According to ML-r²SCAN+rVV10, Mo1 Se6 Ta2 [P4/mmm] has an estimated Eg of 0.00 eV.